Output of a DFT surrogate for possibly hypothetical materials (not simulated directly)

| Formula | Symmetry | Functional | Largest piezoelectric shear constant d [pC/N] |
|---|---|---|---|
| cubic calcium indium oxide (Ca₄In₆O₁₃) | I-43m, #217 | ML-r²SCAN | 12.4 |
| monoclinic HgCu₂SiTe₂S₂ | C2, #5 | ML-r²SCAN | 11.2 |
| SrZnCuF6 | P312 | ML-r2SCAN+U and HSE06 | 5.3 |
| orthorhombic lanthanum magnesium tantalum phosphide (LaMg₂TaP₄) | Pmn2₁, #31 | ML-r²SCAN | 10.1 |
| Mg2CdHgSe4 | I-42m | ML-r2SCAN+rVV10 and r2SCAN | 12.5 |
| MgCdZn2S4 | I-42m | ML-r²SCAN | 7.1 |
| tetragonal magnesium mercury zinc sulfide (Mg₂HgZn₂S₅) | I-4m2, #119 | ML-r2SCAN+rVV10 and r2SCAN | 12.4 |
| Ag2FeSiSe4 | I-42m | ML-r2SCAN and PBEsol+U | 9.1 |
| rhombohedral Li₇KSeN₂ | R3, #146 | ML-r²SCAN | 11.1 |
| orthorhombic CrPtLaCa₃O₈ | Amm2, #38 | ML-r2SCAN+U and HSE06 | 4.6 |
| Sr2AgF8 | Ima2 | ML-r²SCAN | 9.3 |
| orthorhombic praseodymium cobalt oxide (Pr₃CoO₆) | Cmc2₁, #36 | ML-r2SCAN+U and HSE06 | 7.1 |